Estimates, from a fitted model

Columns: ML-estimated modulus of elasticity [GPa]; ML-estimated hardness [GPa]; ML-estimated thermal conductivity λ [W/(m K)]; ML-estimated Debye temperature [kelvin]
Ba2P8Ru7 = 170 8.6 13.9 353
PtCu2 = 170 3.27 169 317
BiTi3C2N10 [P2_1/c] = 90 5.3 4.15 366
TiAl0.4Si0.6Co2 = 250 11.6 22.6 512
Al2Sm2Pr2BaO10 = 200 10.0 2.12 458
SbRh3 = 200 3.21 18.4 312
Zn3Na4As2Se10 = 31 1.40 0.78 193
Ti0.66Ta0.34N0.94 = 450 18.6 43.4 626
Zr2Co2O7 = 270 14.6 5.2 573
PbSc2K2S5 = 73 2.14 1.52 280
Ti0.6Ta0.4C = 517 31.8 38.1 714
BeMn = 220 7.8 37.5 619
V0.9Nb0.1C0.88 = 440 28.7 25.8 868
V0.0066Ta0.3234Fe0.45Al0.22 = 290 12.9 9.4 415
Pd0.99Pt0.01 = 130 0.59 69 275
CO4 = 15 1.20 3.13 239
Hf0.99Zr0.01C0.967 = 450 28.3 37.3 569
MoHoO4Cl = 72 3.67 3.09 294
Ti0.44Ta0.432Nb0.048V0.08C = 509 35.5 20.2 685
Ti0.3V0.7C = 480 35.1 29.2 936
Ru0.34Rh0.66 = 410 1.91 111 507
Li2Zr27Ta7S9 = 150 6.7 3.96 270
La0.28Ho2.72NbO7 = 190 8.7 0.92 434
Ti0.62Zr0.38B2 = 551 24.7 100 1064
Pt16Mn6Ge7 = 120 3.31 7.6 204
Cs3As2AuO8 [P-1] = 30 2.40 1.32 178
Zr3Ta2Nb2O3 = 240 9.2 18.8 363
Se0.1Ga0.9 [Fd-3m] = 73 2.54 19.4 247
ZnTiTaVCeC5 [Fm-3m] = 280 16.7 7.1 507
BIr2S = 190 10.0 16.8 268
Nb2HfO7 = 190 8.4 2.09 450
In8S2.27Te12.73 = 33 1.27 0.59 163